Q: What does ML-r2SCAN shifted to the HSE06 gap give for YNbNi2Sn2 (Pmn2_1, No. 31)?
A: The direct contribution to the absorption coefficient at 589 nm is 60.3 per μm.

Q: What does ML-r2SCAN+rVV10 shifted to the HSE06 gap give for Na3SbAt6 (P2_1/c, No. 14)?
A: The direct contribution to the absorption coefficient at 589 nm is 0.0 per μm.

Q: What does ML-r2SCAN shifted to the HSE06 gap give for Ba2WO3F4 (Cc, No. 9)?
A: The direct contribution to the absorption coefficient at 589 nm is 0.0 per μm.

Q: What does ML-r2SCAN+rVV10 shifted to the HSE06 gap give for P5H5N5 (P2_1/c, No. 14)?
A: The direct contribution to the absorption coefficient at 589 nm is 0.0 per μm.

Task: estimate the ML-r2SCAN shifted to the HSE06 gap result for KAl(SO4)2 (P-3m1).
Answer: direct contribution to the absorption coefficient at 589 nm 0.0 per μm

Q: What does ML-r2SCAN+rVV10 shifted to the HSE06 gap give for Ca3P4 (Fdd2, No. 43)?
A: The direct contribution to the absorption coefficient at 589 nm is 15.9 per μm.

Task: estimate the ML-r2SCAN shifted to the HSE06 gap result for RbLiCuPO4 (P3_2, No. 145).
Answer: direct contribution to the absorption coefficient at 589 nm 0.0 per μm

Q: What does ML-r2SCAN shifted to the HSE06 gap give for PuTiMn3MoSeO14 (P3)?
A: The direct contribution to the absorption coefficient at 589 nm is 1.6 per μm.